These calculated values have been blurred a little, so none is exact.

Evaluating the ΔE for solute transfer (bulk In0.5Ga0.5P → bulk In0.5Al0.5P) for bismuth substituted for phosphorus at the interface of In0.5Al0.5P grown on In0.5Ga0.5P(001) (incorporated dose: 1.55x10^14 at/cm2) with approximate HSE gives about 0.13 eV.
Based on approximate HSE, the Eb (positive if bound) for EF at the VBM for the V(O)–Y(Al) center in α-Al2O3 (R-3c) (remark: a lower state of Y_Al–v_O(+3) may be missing) is estimated at about 0.7 eV.
The approximate HSE data give the Eb (positive if bound) for EF at midgap for the H(i)–P(Si) center in β-Si3N4 as about 0.63 eV.
Using approximate r²SCAN, we find that the highest solute-jump saddle-point energy Esp for O-vacancy-assisted migration of O-site Cl in anatase TiO2 (I41/amd, triply positive) (remark: The r2SCAN search in 96 sites also met a path whose top is at only about 1.5 eV) is about 1.40 eV.
Evaluating the (-2/-4) level's depth below the conduction band minimum for the O(i)–Si(Hf) center in HfO2 (Pca21) (remark: some electrons of Si_Hf–O_i(-4) may be the host's own) with approximate HSE gives about 0.75 eV.
The approximate r²SCAN+rVV10 with HSE06 band edges value of the Ev(bottom layer) - Ev(top layer) for an arsenene/SnSe2 van der Waals heterostructure (remark: this method failed a lab check: barrier for holes) is about -0.94 eV.
This section concerns F on N's site next to Sn on Ga's site in wurtzite GaN (P63mc), whose lowest energy found relative to the nearest-neighbour configuration for defects 3.73 Å apart in charge state +3 in approximate r²SCAN is about -0.7 eV.
We consider the Cu Σ3(110) twist GB co-doped with O and S on the large- and small-volume substitutional sites, respectively, for which the approximate r²SCAN E_seg per defect is about -0.7 eV.
Approximate r²SCAN | O-vacancy-assisted migration of O-site F in wurtzite BeO (P63mc, singly positive) (remark: At the highest saddle the closed shell isn't the lowest electronic state) | highest solute-jump saddle-point energy Esp | about 4.10 eV
